{"formula": "PtSe₂(0001)/hexagonal GaN(101̄0)", "xc": "ML-r²SCAN+rVV10", "remark": "this method failed a lab check", "work of separation [J/m²]": 0.54}
{"formula": "Cu₂CdGeSe₄(001)/RbIO₃(112̄0)", "xc": "ML-r²SCAN+rVV10", "remark": "this method failed a lab check", "work of separation [J/m²]": 0.38}
{"formula": "Al₂Ge₂O₇(111̄)/hexagonal MoS₂(0001)", "xc": "ML-r²SCAN+rVV10", "remark": "this method failed a lab check", "work of separation [J/m²]": 0.26}
{"formula": "Ni₂In₃(101̄0)/BaF₂(110), lattice match 3", "xc": "ML-r²SCAN+rVV10", "remark": "this method failed a lab check", "work of separation [J/m²]": 0.51}
{"formula": "TaB(001)/4H SiC(112̄0)", "xc": "ML-r²SCAN+rVV10", "remark": "this method failed a lab check", "work of separation [J/m²]": 3.69}
{"formula": "Li(100)/Pd₇Se₄(010), lattice match 4", "xc": "ML-r²SCAN+rVV10", "remark": "this method failed a lab check", "work of separation [J/m²]": 2.72}
{"formula": "Pm-3m HoTl(110) on Fmmm Cs2P3(001)", "xc": "ML-r²SCAN+rVV10", "remark": "this method failed a lab check", "work of separation [J/m²]": 0.28}
{"formula": "β-W(111)/As₂Te₃(100)", "xc": "ML-r²SCAN+rVV10", "remark": "this method failed a lab check", "work of separation [J/m²]": 3.43}
{"formula": "LiGa(111)/CaZn₂As₂(0001)", "xc": "ML-r²SCAN+rVV10", "remark": "this method failed a lab check", "work of separation [J/m²]": 0.98}
{"formula": "Nb₃Ge(110)/BaSnO₃(110)", "xc": "ML-r²SCAN+rVV10", "remark": "this method failed a lab check", "work of separation [J/m²]": 3.59}
{"formula": "P42/mnm RuO2(101) on Fm-3m Cu(111), fit 3", "xc": "ML-r²SCAN+rVV10", "remark": "this method failed a lab check", "work of separation [J/m²]": 1.95}
{"formula": "Pm-3m TbHg(110) on Fd-3m MgSc2S4(110), fit 2", "xc": "ML-r²SCAN+rVV10", "remark": "this method failed a lab check", "work of separation [J/m²]": 1.40}
{"formula": "Pnma AlO2H(100) on P63/mmc InSe(0001)", "xc": "ML-r²SCAN+rVV10", "remark": "this method failed a lab check", "work of separation [J/m²]": 0.29}
{"formula": "MgCl₂(0001)/BaMg₂Bi₂(101̄1), lattice match 2", "xc": "ML-r²SCAN+rVV10", "remark": "this method failed a lab check", "work of separation [J/m²]": 0.15}
{"formula": "P-3m1 SrMg2As2(10-11) on I-42d CuGaS2(101)", "xc": "ML-r²SCAN+rVV10", "remark": "this method failed a lab check", "work of separation [J/m²]": 0.67}
{"formula": "R-3m Ti5Al2C3(0001) on Fm-3m BaTe(100)", "xc": "ML-r²SCAN+rVV10", "remark": "this method failed a lab check", "work of separation [J/m²]": 1.38}